Rough figures, taken from calculations and perturbed at random

ZrSiO4, +1 state of the In interstitial, zircon-type by approximate HSE06 => rate-limiting migration barrier (along [0 0 1]) 0.1 eV
bulk 2H-MoS2, Ti in place of one Mo atom beside N in place of one S atom by approximate HSE06 => equilibrium binding energy at mid-gap -0.38 eV
Hf0.5Zr0.5O2 in hafnia's polar orthorhombic form, with Hf and Zr in alternate (001) planes, complex of substitutional Al on the Hf sublattice and substitutional N on the O sublattice by approximate HSE06 (remark: Al_Hf–N_O(+4) has rearranged away from the named sites) => charge transition level (+4/+3) below the conduction band minimum 4.67 eV
zinc-blende BAs, As substituting for B directly beside one As atom in place of a host B atom by approximate HSE06 => energy gain upon As_B(0) + As_B(+1) → As_B–As_B(+1) 0.37 eV